Surrogate-model predictions

surrogate r2SCAN+rVV10 gives niobium phosphide (001) deposited on neodymium antimonide (100) an interface separation energy of 2.38 J/m².
surrogate r2SCAN+rVV10 predicts that LaCu2(0001) deposited on PdCoO2(01-15) has an interface separation energy of 3.81 J/m².
surrogate r2SCAN+rVV10 predicts that cesium hexachlorostannate (111) deposited on rubidium hexachlorostannate (111) has an interface separation energy of 0.34 J/m².
surrogate r2SCAN+rVV10 predicts that LuMg(100) deposited on ruthenium diphosphide (101) (remark: this method failed a lab check: work of separation) has an interface separation energy of 3.79 J/m².
surrogate r2SCAN+rVV10 gives Cmcm FeAl6(001) on P6/mmm YCo5(10-10) an interface separation energy of 4.44 J/m².
surrogate r2SCAN+rVV10 gives Ta2GaC(0001) deposited on neodymium oxytelluride (103) (remark: this method failed a lab check: work of separation) an interface separation energy of 1.97 J/m².
surrogate r2SCAN+rVV10 gives Pnnm PtGe2(010) on I-42m Cu2CdGeSe4(001) (remark: this method failed a lab check: work of separation) an interface separation energy of 0.86 J/m².
surrogate r2SCAN+rVV10 predicts that I41/amd MoB(001) on P42/mnm Ti2N(110) has an interface separation energy of 4.47 J/m².
surrogate r2SCAN+rVV10 gives F-43m CdSe(111)A on P-62m CaAgAs(10-10) an interface separation energy of 1.15 J/m².
surrogate r2SCAN+rVV10 gives SrNbO3(010) deposited on SiGe(110) (remark: this method failed a lab check: work of separation) an interface separation energy of 1.64 J/m².
surrogate r2SCAN+rVV10 gives dirhodium phosphide (111) deposited on potassium aurate (001) (remark: this method failed a lab check: work of separation) an interface separation energy of 0.43 J/m².
surrogate r2SCAN+rVV10 predicts that gold(111) deposited on BaCu2O2(112) (remark: this method failed a lab check: work of separation) has an interface separation energy of 1.14 J/m².
surrogate r2SCAN+rVV10 predicts that tantalum digermanide (10-10) deposited on nickel monoaluminide (110) has an interface separation energy of 2.96 J/m².
surrogate r2SCAN+rVV10 predicts that praseodymium dihydride (111) deposited on Nb2Se(100) has an interface separation energy of 1.56 J/m².
surrogate r2SCAN+rVV10 gives R-3m Ba2NF(0001) on F-43m ZnSe(111)B an interface separation energy of 0.71 J/m².
surrogate r2SCAN+rVV10 predicts that P6/mmm LaGa2(0001) on Cmc21 Ag5SbS4(010) (remark: this method failed a lab check: work of separation) has an interface separation energy of 2.35 J/m².
surrogate r2SCAN+rVV10 gives titanium disilicide (001) (Fddd) deposited on aluminum arsenide (111)A (remark: this method failed a lab check: work of separation) an interface separation energy of 1.54 J/m².
surrogate r2SCAN+rVV10 gives Pm-3m LaCd(110) on Pm-3m YPt3(110) an interface separation energy of 4.33 J/m².
surrogate r2SCAN+rVV10 gives TbHg(111) deposited on Pd13Te3(111) an interface separation energy of 3.76 J/m².
surrogate r2SCAN+rVV10 predicts that the titanium carbide (001) (rock salt type)–lanthanum(111) interface (remark: this method has passed no lab check, and failed one on pairs that react) has a work of interfacial separation per unit area of 2.32 J/m².
surrogate r2SCAN+rVV10 predicts that Cmcm Hf3AlN(021) on P-3m1 AgScSe2(10-10) (remark: this method failed a lab check: work of separation) has an interface separation energy of 2.28 J/m².
surrogate r2SCAN+rVV10 predicts that TiAlN2(001) [rock salt (100)] deposited on lanthanum monosulfide (100) has an interface separation energy of 1.04 J/m².
surrogate r2SCAN+rVV10 gives P63/mmc Os(10-11) on P63/mmc PdTe(10-10) an interface separation energy of 2.72 J/m².
surrogate r2SCAN+rVV10 predicts that titanium carbide (100) deposited on cubic germanium telluride (111) (remark: this method failed a lab check: work of separation) has an interface separation energy of 0.85 J/m².